Rough figures, taken from calculations and perturbed at random

Compound  Space group  Case  Theory  Remark  Result
corundum (Al2O3)  -  C on O's site next to Y on Al's site  approximate HSE06  C_O–Y_Al(-2) has rearranged away from the named sites  position of the -1/-2 level above the VBM 4.7 eV
monoclinic HfO2  P21/c  complex of N on the O site and Si at a Hf site  approximate HSE06  N_O–Si_Hf(+5) can rearrange into a lower defect; N_O–Si_Hf(+4) has rearranged away from the named sites  position of the +5/+4 level above the VBM 0.23 eV